Predictions of a model fitted to DFT for real and hypothetical materials (not simulated directly).

Task: estimate the ML-DFT (r2SCAN) result for a (010) slab of SrNiP2O7 (P-1, No. 2) (from the bulk band edges).
Answer: ionization energy 6.9 eV

Task: estimate the ML-r²SCAN and r²SCAN+rVV10 result for As2O3 (P212121, No. 19).
Answer: static dielectric constant κ 8

Q: What does ML-r²SCAN+rVV10 give for AgScSeS (Cc, No. 9)?
A: The shear modulus μ is 20 GPa.

Task: estimate the ML-DFT (r2SCAN) result for the (310) surface of Sr2IrN (I-42d).
Answer: surface energy per unit area 0.8 J m-2

Q: What does ML-r²SCAN+rVV10 with HSE06 band edges give for cubic LaAlO3(110) grown on Se(10-10)?
A: The barrier height for holes going from LaAlO3 to Se is -1.7 eV.

Q: What does ML-HSE06 + spin-orbit coupling give for AlSb/In0.5Al0.5As on GaSb(001) (remark: this method failed a lab check)?
A: The barrier height for holes going from AlSb to In0.5Al0.5As is 0.3 eV.

Task: estimate the ML-DFT (r2SCAN) result for amorphous 65.9SrO·17.6Al2O3·16.5SiO2 (remark: a learned potential made the glass).
Answer: dielectric constant κ (static) 11

Q: What does ML-r²SCAN with HSE06's shift give for amorphous 82.4SnO2·17.6La2O3 (remark: a learned potential made the glass; this method failed a lab check)?
A: The predicted Tauc bandgap Eg is 3.1 eV.

Q: What does ML-r²SCAN+rVV10 give for ordered Cs1.2Rb0.8InBr3Cl2 (P-1, No. 2)?
A: The formation energy per atom is -1.7 eV per atom.

Task: estimate the ML-r²SCAN+rVV10 result for Ba2HgH6Pb3O12 (P-1, No. 2).
Answer: shear modulus μ 24 GPa

Task: estimate the ML-r²SCAN+rVV10 result for Ce(111)/LaGaO3(010) (orthorhombic perovskite type) (remark: this method failed a lab check).
Answer: work of separation 3.4 J m-2

Task: estimate the ML-r²SCAN+rVV10 result for YMg(110) deposited on Nd(0001) (remark: this method failed a lab check).
Answer: work of separation 1.9 J m-2